Machine-learning estimates, not calculations

Vanadium diffusing interstitially in InGaZnO₄ [P2/m, #10] (ordered crystalline, q=+5) was studied in ML-HSE, where its migration barrier equals 1.58 eV.
Within ML-estimated r2SCAN, interstitial Ru atoms in the 0 charge state in anatase TiO2 is found to have an activation energy for migration of 1.4 eV.
Within ML-estimated r2SCAN, Si migration by the vacancy mechanism in ZnTe [F-43m] (zinc-blende, on Te's site, paired with a vacancy of Te, charge -2) is found to have a kinetic barrier to long-range diffusion of 2.05 eV.
Within ML-estimated HSE06, mobile interstitial Hf with charge +2 in AlN [P63mc] (wurtzite) is found to have a migration barrier of 2.01 eV.
Within ML-r2SCAN, Co in interstitial configuration in the +1 charge state in bixbyite In2O3 is found to have a migration barrier of 0.87 eV.
Interstitial S in charge state +2 in Si2N2O [Cmc21] (orthorhombic) was studied in ML-predicted r2SCAN, where its kinetic barrier to long-range diffusion equals 0.95 eV.
Interstitially diffusing Y in the +1 charge state in Ge [Fd-3m] (diamond-cubic) was studied in surrogate HSE06, where its activation energy for migration equals 1.51 eV.
Within ML-HSE06, substitutional Sc on the Si sublattice diffusing with a Si vacancy, q = 0 in 3C-SiC is found to have a rate-limiting migration barrier of 5.12 eV.
Within estimated r2SCAN, Sb_i in the +3 charge state in SnO [P4/nmm] (tetragonal) is found to have a diffusion barrier of 1.16 eV.
Within ML-estimated r2SCAN, interstitially diffusing As carrying total charge +3 in WSe2 (bulk 2H) is found to have an energy barrier for diffusion (excluding formation) of 1.41 eV.
Within ML-estimated r2SCAN, interstitial H atoms in NiSi [Pnma] (orthorhombic) is found to have an activation energy for migration of 0.45 eV.
Cl migration by the interstitial mechanism in Y2O3 [Ia-3] (bixbyite, charge +1) was studied in estimated HSE06, where its migration barrier equals 1.79 eV.